{"compound": "tetragonal Pt3Ge(101) on a hexagonal InGaO3(0001) substrate", "method": "ML-r2SCAN+rVV10 with HSE06 band edges", "remark": "this method failed a lab check", "electron barrier [eV]": 0.47}
{"compound": "cubic AuZn(110) on a rhombohedral SrCeN2(10-14) substrate", "method": "ML-r2SCAN+rVV10 with HSE06 band edges", "remark": "this method failed a lab check", "electron barrier [eV]": 0.68}
{"compound": "hexagonal Ti(0001) on a monoclinic Bi2Se3O10(110) substrate", "method": "ML-r2SCAN+rVV10 with HSE06 band edges", "remark": "this method failed a lab check", "electron barrier [eV]": 1.43}
{"compound": "B2 ErMg(100) on a cubic CsPbBr3(100) substrate", "method": "ML-r2SCAN+rVV10 with HSE06 band edges", "remark": "this method failed a lab check; 4f levels left out", "electron barrier [eV]": 0.31}
{"compound": "hexagonal TiB2(10-12) on a c-BN(110) substrate", "method": "ML-r2SCAN+rVV10 with HSE06 band edges", "remark": "this method failed a lab check", "electron barrier [eV]": 3.05}
{"compound": "C2/m CoGe(110) on C2/c Y2GeO5(20-1)", "method": "ML-r2SCAN+rVV10 with HSE06 band edges", "remark": "this method failed a lab check", "electron barrier [eV]": 2.05}
{"compound": "Im-3m W(110) on Fm-3m CaSe(100)", "method": "ML-r2SCAN+rVV10 with HSE06 band edges", "remark": "this method failed a lab check", "electron barrier [eV]": 0.43}
{"compound": "fcc Ni(110) on a chalcopyrite-type CuPN2(110) substrate", "method": "ML-r2SCAN+rVV10 with HSE06 band edges", "remark": "this method failed a lab check", "electron barrier [eV]": 2.10}